## monoclinic Ba<sub>2</sub>ZnO<sub>3</sub> (C2/c, monoclinic), 300 K
ML-r2SCAN results
κ<sub>L</sub> (isotopically pure): 1.85 W/(m·K)

## rhombohedral La<sub>2</sub>Th<sub>2</sub>O<sub>7</sub> (R-3m, rhombohedral), 300 K
ML-r2SCAN results
κ<sub>L</sub> (isotopically pure): 5.7 W/(m·K)